Estimated by a model fitted to DFT

Within surrogate r²SCAN+rVV10, the cadmium metaarsenate (10-12)/potassium tetrafluoroaluminate (001) interface is found to have a work of separation of 0.35 J/m².

Cmcm Hf3AlN(001) on C2/c Pd5B2(100) was studied in surrogate r²SCAN+rVV10, where its work of separation equals 3.88 J/m².

Within surrogate r²SCAN+rVV10, the tantalum digermanide (10-10)/Co2MnGa(110) interface is found to have a work of separation of 3.31 J/m².

Within surrogate r²SCAN+rVV10, the Ta5B6(010)/PdHg(101) interface is found to have a work of separation of 3.01 J/m².

the cobalt aluminide (110)/MoSi-terminated trimolybdenum silicide (001) (A15 structure) interface was studied in surrogate r²SCAN+rVV10 (remark: this method has passed no lab check, and failed one on pairs that react), where its work of separation equals 4.06 J/m².

Within surrogate r²SCAN+rVV10, La(111) on YTaO4(010) (M′-fergusonite structure) (remark: this method failed a lab check: a work of adhesion's change between two substrates) is found to have a work of separation of 1.22 J/m².

the platinum(111)/titanium monosilicide (001) (FeB structure) interface was studied in surrogate r²SCAN+rVV10 (remark: this method has passed no lab check, and failed one on pairs that react), where its work of separation equals 4.68 J/m².

Within surrogate r²SCAN+rVV10, the Mo2GaC(0001)/PdCu3(100) interface is found to have a work of separation of 4.5 J/m².

the zirconium disilicide (010)/YCu5(0001) interface was studied in surrogate r²SCAN+rVV10, where its work of separation equals 3.73 J/m².

Within surrogate r²SCAN+rVV10, Fm-3m Ir(100) on P-4m2 AlGaAs2(112) [zincblende (110)] (remark: this method failed a lab check: work of separation) is found to have a work of separation of 3.76 J/m².

the erbium antimonide (100)/gallium arsenide (100) interface was studied in surrogate r²SCAN+rVV10 (remark: this method failed a lab check: work of separation), where its work of separation equals 0.89 J/m².

the Ti2AlN(10-10)/calcium molybdate (101) interface was studied in surrogate r²SCAN+rVV10 (remark: this method failed a lab check: work of separation), where its work of separation equals 1.01 J/m².

Within surrogate r²SCAN+rVV10, C2/m NbSb2(10-1) on P6/mmm LaCu2(0001) is found to have a work of separation of 2.03 J/m².

Within surrogate r²SCAN+rVV10, the TbZn(110)/KAgO(101) interface (remark: this method failed a lab check: work of separation) is found to have a work of separation of 1.19 J/m².

the Cu3Al(001)/nickel diantimonide (010) interface was studied in surrogate r²SCAN+rVV10, where its work of separation equals 1.59 J/m².

the LiTl(110)/trigonal lanthanum oxide (0001) interface was studied in surrogate r²SCAN+rVV10 (remark: this method failed a lab check: work of separation), where its work of separation equals 0.91 J/m².